ML WS2/Mo(111) by ML-r²SCAN+rVV10 => unrelaxed work of separation 1.58 J/m²
ML PtSe2/NiAl(110) by ML-r²SCAN+rVV10 => unrelaxed work of separation 1.09 J/m²
ML MoSi2N4/CoSi2(110) by ML-r²SCAN+rVV10 => unrelaxed work of separation 0.34 J/m²
ML α-In2Se3 (tetrahedral In down)/HfSiS by ML-r²SCAN+rVV10 => unrelaxed work of separation 0.29 J/m²
monolayer arsenene on VTe2 by ML-r²SCAN+rVV10 => unrelaxed work of separation 0.26 J/m²
monolayer GaTe on V(110) by ML-r²SCAN+rVV10 => unrelaxed work of separation 1.40 J/m²
monolayer MoS2 on Fe(100) by ML-r²SCAN+rVV10 => unrelaxed work of separation 1.57 J/m²
ML InSe/Zn(0001) by ML-r²SCAN+rVV10 => unrelaxed work of separation 0.35 J/m²
ML SnO/Td-MoTe2 by ML-r²SCAN+rVV10 => unrelaxed work of separation 0.20 J/m²
ML phosphorene/Ir(110) by ML-r²SCAN+rVV10 => unrelaxed work of separation 5.05 J/m²
ML SnSe2/Ir(100) by ML-r²SCAN+rVV10 => unrelaxed work of separation 4.84 J/m²
ML BiOCl/NiAl(110) by ML-r²SCAN+rVV10 => unrelaxed work of separation 0.25 J/m²
ML MoSi2N4/Fe(100) by ML-r²SCAN+rVV10 => unrelaxed work of separation 0.50 J/m²
ML phosphorene/TiN(100) by ML-r²SCAN+rVV10 => unrelaxed work of separation 0.93 J/m²
ML SnSe2/Ru(10-11) by ML-r²SCAN+rVV10 => unrelaxed work of separation 6.02 J/m²